Machine-learning estimates, not calculations

## tetragonal Pt2Si(101)/cubic La(100) interface
estimated r2SCAN+rVV10 results
work of separation: 3.63 J/m²

## R-3m CdCl2(0001) on F-43m AlP(111)A
estimated r2SCAN+rVV10 results
work of separation: 0.4 J/m²

## Im-3m Ir3Ge7(110) on Fm-3m Ir(111)
estimated r2SCAN+rVV10 results
work of separation: 3.51 J/m²

## cubic Rh2P(100)/monoclinic ZrMo2O8(001) interface
estimated r2SCAN+rVV10 results
remark: this method failed a lab check: work of separation
work of separation: 1.47 J/m²

## Cmcm VB(010) on P42/mnm RuO2(110)
estimated r2SCAN+rVV10 results
work of separation: 4.45 J/m²

## tetragonal TaAs(001)/cubic LiI(100) interface
estimated r2SCAN+rVV10 results
remark: this method failed a lab check: work of separation
work of separation: 0.79 J/m²

## trigonal ZrTe2(0001)/cubic Al(110) interface
estimated r2SCAN+rVV10 results
work of separation: 0.59 J/m²

## Hf(0001)/rock salt-type TiN(001)
estimated r2SCAN+rVV10 results
remark: this method has passed no lab check, and failed one on pairs that react
work of separation: 3.16 J/m²

## In(101)/thortveitite-type Sc2Si2O7(110)
estimated r2SCAN+rVV10 results
remark: this method failed a lab check: a work of adhesion's change between two substrates
work of separation: 0.42 J/m²

## hexagonal ThIr5(10-10)/orthorhombic YGe(001) interface
estimated r2SCAN+rVV10 results
work of separation: 3.91 J/m²

## orthorhombic CuSe2(010)/orthorhombic Sr2SnS4(100) interface
estimated r2SCAN+rVV10 results
remark: this method failed a lab check: work of separation
work of separation: 0.35 J/m²

## tetragonal Ni2B(211)/tetragonal ZrO2(001) interface
estimated r2SCAN+rVV10 results
remark: this method failed a lab check: work of separation
work of separation: 1.47 J/m²

## cubic Mo3Ga(111)/cubic Rb2TeCl6(111) interface
estimated r2SCAN+rVV10 results
remark: this method failed a lab check: work of separation
work of separation: 1.61 J/m²

## hexagonal ThNi2(0001)/tetragonal VNi3(101) interface
estimated r2SCAN+rVV10 results
work of separation: 5.34 J/m²

## cubic ZnSe(110)/rhombohedral CuInO2(11-20) interface
estimated r2SCAN+rVV10 results
work of separation: 1.02 J/m²

## orthorhombic SrH2(100)/tetragonal ZnCN2(110) interface
estimated r2SCAN+rVV10 results
work of separation: 0.72 J/m²